Estimates from a network trained on simulations for possibly hypothetical materials

Within ML-r²SCAN+rVV10, P63/mmc Sr(10-11) on P63/mmc Pt2B(0001) (remark: this method failed a lab check) is found to have an ideal work of separation of 2.80 J/m^2.
Within ML-HSE06 + SOC, the AlPSb (12.5% Sb)/Hg0.6875Zn0.3125S0.75Se0.25 interface, coherently strained to (001)-oriented GaAs (remark: this method failed a lab check) is found to have a CBO (Hg0.6875Zn0.3125S0.75Se0.25 relative to AlP0.875Sb0.125) of -0.95 eV.